Approximate values from a learned model (not calculations):

At the ML-r2SCAN+U level, MnLi2F4 in Cmmm, orthorhombic shows a lower limit of lattice thermal conductivity of 1.29 W m⁻¹ K⁻¹.